Machine-learning estimates, not calculations

Task: estimate the surrogate HSE06 result for interstitial Be beside an Y_Hf substitution in HfO2 (space group Pca21) (remark: shallow levels aren't counted).
Answer: transition level above valence band (+2/+1) 0.31 eV

Q: What does ML-estimated DFT-HSE06 give for Cu in an interstitial position adjacent to vanadium incorporated on the C sublattice in 4H-SiC (remark: shallow levels aren't counted)?
A: The transition level ε(0/-1) measured from the VBM is 2.93 eV.